formula & symmetry & case & theory & remark & result \\
\hline
Ca2In contact to Si(110) & - & - & ML-r2SCAN with HSE06 band edges & this method failed a lab check & n-type Schottky barrier 0.49 eV \\
ZnSiAsP & I2_12_12_1 & P-site Ga & ML-HSE06 hybrid DFT & further charges may be stable & (0/-1) acceptor level above the valence band 0.81 eV \\
Mg3ZnZrO6 & P-1 & - & ML-r2SCAN meta-GGA & - & estimated energy band gap 3.95 eV \\
LaNdW2N6 & R3 & - & ML-r2SCANh & without LO-TO splitting & ω_max(Γ) 964 1/cm \\
Fm-3m Co2FeAl(111) on Cccm SrGa2Te4(010) & - & - & ML-r2SCAN+rVV10 with HSE06 band edges & this method failed a lab check & n-type Schottky barrier -0.22 eV \\
amorphous molybdenum-silicon (84 at.% Mo and 16 at.% Si) & - & - & ML-r2SCAN meta-GGA & a learned potential made the glass & formation energy relative to the pure elements 0.12 eV per atom \\
amorphous SiO2/HfO2 with a mixed-oxide dipole layer (75% Nd, 25% Ag) & - & - & ML-r2SCAN meta-GGA & a learned potential made the glass; this method failed a lab check; the HfO2 is largely crystalline & gate threshold voltage shift -0.780 V \\
Ag3Zn4 & P-4m2 & - & ML-r2SCAN meta-GGA & - & E_f -0.01 eV per atom \\